| Formula | Symmetry | Method | Remark | Highest zone-center phonon frequency [cm-1] |
|---|---|---|---|---|
| Bi3SbSe6 | R3m | ML-r2SCAN+rVV10 | without LO-TO splitting | 197 |
| EuZnSbF | P4/nmm | ML-DFT (r2SCAN) | without LO-TO splitting | 247 |